Machine-learning estimates, not calculations

1. YPd3(111) [Pm-3m] on a Hf(0001) [P6_3/mmc] substrate: estimated r²SCAN+rVV10 work of separation 3.9 J/m²
2. Pm-3m Fe4N(110) on Fd-3m La2Zr2O7(110): estimated r²SCAN+rVV10 (remark: this method failed a lab check: work of separation) work of separation 1.3 J/m²
3. CdS(111)A [F-43m] on a CaAgAs(10-10) [P-62m] substrate: estimated r²SCAN+rVV10 work of separation 1.3 J/m²
4. MoN(11-20) [P6_3mc] on a LaB6(111) [Pm-3m] substrate: estimated r²SCAN+rVV10 work of separation 2.7 J/m²
5. P63/mmc Ti2AlC(0001) on Fm-3m Cs2GeF6(111): estimated r²SCAN+rVV10 (remark: this method failed a lab check: work of separation) work of separation 2.8 J/m²
6. TiC(100) [Fm-3m] on a Ni2B(211) [I4/mcm] substrate: estimated r²SCAN+rVV10 work of separation 3.1 J/m²
7. P4/mmm FePt(101) on Cmcm Fe3Al2Si4(001): estimated r²SCAN+rVV10 work of separation 3.8 J/m²
8. CoGe(001) [C2/m] on a BaWO4(001) [I4_1/a] substrate: estimated r²SCAN+rVV10 (remark: this method failed a lab check: work of separation) work of separation 1.2 J/m²
9. P63/mmc Ti(0001) on Pnma SrZnO2(001): estimated r²SCAN+rVV10 (remark: this method failed a lab check: work of separation) work of separation 4 J/m²
10. rock salt-structured HfC(110)/NiAl(110) interface: estimated r²SCAN+rVV10 (remark: this method has passed no lab check, and failed one on pairs that react) work of separation 3.7 J/m²
11. BaSiO3(001) [P2_12_12_1] on a CuI(10-10) [P6_3mc] substrate: estimated r²SCAN+rVV10 work of separation 0.2 J/m²
12. P63/mmc Ti3SiC2(0001) on F-43m CdTe(111)B: estimated r²SCAN+rVV10 (remark: this method failed a lab check: work of separation) work of separation 2.9 J/m²
13. Cu3Au(100) [Pm-3m] on a K2Se(110) [Fm-3m] substrate: estimated r²SCAN+rVV10 (remark: this method failed a lab check: work of separation) work of separation 0.9 J/m²
14. Cu2GeTe3(101) [Imm2] on a CuS(0001) [P6_3/mmc] substrate: estimated r²SCAN+rVV10 work of separation 0.9 J/m²
15. FeNi(100) [P4/mmm] on a TiN(100) [Fm-3m] substrate: estimated r²SCAN+rVV10 work of separation 2.3 J/m²
16. Hf2Si(001) [I4/mcm] on a BAs(100) [F-43m] substrate: estimated r²SCAN+rVV10 (remark: this method failed a lab check: work of separation) work of separation 3.6 J/m²
17. P63/mmc Hf3Al3C5(0001) on Pnma NiSi(111): estimated r²SCAN+rVV10 work of separation 3.7 J/m²
18. Te2O5(001) [P2_1] on a GeTe(11-20) [R3m] substrate: estimated r²SCAN+rVV10 work of separation 0.7 J/m²
19. PbTe(100) [Fm-3m] on a LiRhO2(10-14) [R-3m] substrate: estimated r²SCAN+rVV10 work of separation 1 J/m²
20. AlAs(111)B [F-43m] on a Ge(111) [Fd-3m] substrate: estimated r²SCAN+rVV10 work of separation 1.6 J/m²
21. BaZrN2(001) [P4/nmm] on a GaP(110) [F-43m] substrate: estimated r²SCAN+rVV10 work of separation 0.6 J/m²
22. YB4(110) [P4/mbm] on a Hf(10-10) [P6_3/mmc] substrate: estimated r²SCAN+rVV10 work of separation 4.3 J/m²
23. TiSi2(001) [Fddd] on a Co2MnSn(110) [Fm-3m] substrate: estimated r²SCAN+rVV10 work of separation 3.7 J/m²
24. K(111) [Im-3m] on a Cu2CdSiS4(010) [Pmn2_1] substrate: estimated r²SCAN+rVV10 (remark: this method failed a lab check: work of separation) work of separation 0.7 J/m²
25. Bi2GeTe4(0001) [R-3m] on a CaPtO3(010) [Cmcm] substrate: estimated r²SCAN+rVV10 work of separation 0.8 J/m²
26. Ta5N6(0001) [P6_3/mcm] on a Co2MnSi(111) [Fm-3m] substrate: estimated r²SCAN+rVV10 work of separation 3.1 J/m²
27. B-terminated rhombohedral MoB2-structured MoB2(0001)/Ta(110) interface: estimated r²SCAN+rVV10 (remark: this method has passed no lab check, and failed one on pairs that react) work of separation 6.1 J/m²
28. Fd-3m LuIr2(111) on P63/mmc MoS2(0001): estimated r²SCAN+rVV10 (remark: this method failed a lab check: work of separation) work of separation 1.8 J/m²
29. C2/c NdB3O6(10-1) on P4/nmm TmOI(001): estimated r²SCAN+rVV10 work of separation 0.3 J/m²
30. LaNi2(100) [Fd-3m] on a K2SnCl6(100) [Fm-3m] substrate: estimated r²SCAN+rVV10 (remark: this method failed a lab check: work of separation) work of separation 2.1 J/m²
31. K2Te(111) [Fm-3m] on an YOF(0001) [R-3m] substrate: estimated r²SCAN+rVV10 work of separation 0.2 J/m²
32. TiSi2(010) [Fddd] on a LuPO4(110) [I4_1/amd] substrate: estimated r²SCAN+rVV10 (remark: this method failed a lab check: work of separation) work of separation 0.9 J/m²